Values estimated by a neural network for materials that may not exist:

crystal, symmetry, case, theory, defect formation energy E_form of a closely spaced antisite pair [eV]
Sr₂LaAl₉, R3̄m, "paired Al-on-Sr and Sr-on-Al antisites, charge: 0", ML-r2SCAN, 2.1
Ta₆Nb₅Ir, Immm, "paired Nb-on-Ir and Ir-on-Nb antisites, charge: 0", ML-r2SCAN, 0.0
TbFeSi₂, Cmcm, "paired Tb-on-Fe and Fe-on-Tb antisites, charge: 0", ML-r2SCAN, 3.8
Ca₃Au₈Sb₃, C2/m, "paired Ca-on-Au and Au-on-Ca antisites, charge: 0", ML-r2SCAN, 1.4